amorphous As83Ta11Ti6 oxynitride with 26% N by ML-r2SCAN (remark: a learned potential made the glass) => estimated bandgap with tail states 2.22 eV
HfMo2 on Ge(001) by ML-r²SCAN with HSE06 band edges (remark: this method failed a lab check) => Φ$_{Bn}$ 0.44 eV
Mg2RuO5 in P4/mmm by ML-r2SCAN => K$_{0}$ 132 GPa
MoN contact to c-BN(001) by ML-r²SCAN with HSE06 band edges (remark: this method failed a lab check) => Φ$_{Bn}$ 3.89 eV
La$_{3}$AuO$_{6}$(10-2) slab in No. 10 by ML-r2SCAN => valence band maximum below the vacuum level 5.45 eV
KHoTeS$_{4}$ in No. 19 by ML-r²SCAN+rVV10 => elastic shear modulus 16.1 GPa
body-centered cubic tantalum metal, dilute Al dopant by ML-r2SCAN => ΔH$_{sol}$ (elemental solute reference) -0.41 eV
Rb$_{2}$CaUSe$_{4}$ in No. 10 by ML-r²SCAN+rVV10 => CBM effective mass 3.7 m₀
AcMnF$_{7}$ in No. 14 by ML-r²SCAN+U and HSE06 => ε$_{s}$ 7.4
Zn$_{2}$AlTeO$_{6}$ in No. 15, at 300 kelvin by ML-r²SCAN+U => k$_{L}$ (no isotope scattering) 6.0 W/(m K)
La$_{6}$NTe$_{5}$ in No. 12 by ML-r²SCAN, quasi-harmonic to first order => average linear CTE at 300 K (r2SCAN) 11.8 10⁻⁶/K
SrMgPF in No. 129, O at the F position by ML-r²SCAN with HSE06 band edges (remark: further charges may be stable) => (1−/0) CTL above the VBM 0.24 eV
LiSc$_{10}$Sn$_{2}$O$_{6}$(310) slab in No. 87 by ML-r2SCAN => surface energy σ 1.07 J m-2
Y2MgAlV4Ni in Cmcm by ML-r2SCAN => K$_{0}$ 79 GPa
CaZn$_{3}$CdS$_{5}$ in No. 31 by ML-HSE06+D3 => electronic part of the relative permittivity (ε$_{el}$) 4.79
Al$_{0.5}$Ga$_{0.5}$As$_{0.125}$Sb$_{0.875}$/In$_{x}$Al$_{1-x}$Sb (x = 0.4375), pseudomorphic on AlSb(110) by ML-HSE06 with spin–orbit coupling (remark: this method failed a lab check) => valence band offset (Al$_{0.5}$Ga$_{0.5}$As$_{0.125}$Sb$_{0.875}$ relative to In$_{0.4375}$Al$_{0.5625}$Sb) -0.11 eV
BaNbSbO6 in P-31c, K on Ba's site by ML-DD-RSH-CAM (remark: further charges may be stable) => (0/1+) CTL above the VBM 1.60 eV
VSn2 on ZnO(0001) by ML-r²SCAN with HSE06 band edges (remark: this method failed a lab check) => Φ$_{Bn}$ -0.57 eV
Sr3In2O6 in I4/mmm by ML-r2SCAN => electronic part of the relative permittivity (ε$_{el}$) 3.89
KMnTe$_{3}$ in No. 2 by ML-PBEsol => electrical resistivity at 300 K 131 μΩ-cm
GaN/a-Al$_{0.9}$Si$_{0.1}$N$_{1.03}$ interface by ML-r²SCAN with hybrid band edges (remark: a learned potential made the glass; this method failed a lab check) => conduction-edge offset (Al$_{0.9}$Si$_{0.1}$N$_{1.03}$ relative to GaN) 1.13 eV
In$_{0.625}$Al$_{0.375}$As$_{0.75}$P$_{0.25}$/Cd$_{x}$Mg$_{1-x}$S (x = 0.8125), pseudomorphic on InP(001) by ML-HSE06 with spin–orbit coupling (remark: this method failed a lab check) => valence band offset (In$_{0.625}$Al$_{0.375}$As$_{0.75}$P$_{0.25}$ relative to Cd$_{0.8125}$Mg$_{0.1875}$S) 1.27 eV
V7Ga5Fe2Si7 in Immm by ML-r2SCAN => electrical resistivity at 300 K 75 μΩ-cm
BaMg2Zr2O7 in I4/mmm by ML-r2SCAN => CBM effective mass 0.70 m₀